YSe12H12 (C2/c, monoclinic) / ML-hybrid DFT (HSE06) / estimated energy gap: 0.35 eV